# Estimates from a network trained on simulations for known or invented materials

crystal	symmetry	theory	real part of the refractive index for E ∥ c at 589 nm
orthorhombic AuV₂O₆	Ibam	ML-r2SCAN+U shifted to the HSE06 gap	2.27
monoclinic Ac₂MgTiS₆	C2/m	ML-r2SCAN shifted to the HSE06 gap	3.44
trigonal RbNiIrF₆	P312	ML-r2SCAN+U+rVV10 shifted to the HSE06 gap	1.50
rhombohedral SrZr₂N₂S₂	R3̄m	ML-r2SCAN shifted to the HSE06 gap	2.65
Ba2AgInO4	P4/mmm	ML-r2SCAN shifted to the HSE06 gap	2.14
monoclinic C₇H₇LiO₄	P2₁/c	ML-r2SCAN+rVV10 shifted to the HSE06 gap	1.77
Mg8Cd4Zn4SeS15	Cm	ML-r2SCAN shifted to the HSE06 gap	2.21
rhombohedral NiNd₂GeO₆	R3	ML-r2SCAN+U shifted to the HSE06 gap	2.06
orthorhombic Rb₂NiCo₂O₄	Fmmm	ML-r2SCAN shifted to the HSE06 gap	1.98
orthorhombic O₇H₈ClN	P2₁2₁2₁	ML-r2SCAN+rVV10 shifted to the HSE06 gap	1.51
orthorhombic Dy₂TaCu₂Ge₄O₁₆	Pmmn	ML-r2SCAN+U shifted to the HSE06 gap	1.99
tetragonal Hg₂NbI₄Cl₂	I4/mmm	ML-r2SCAN+rVV10 shifted to the HSE06 gap	2.61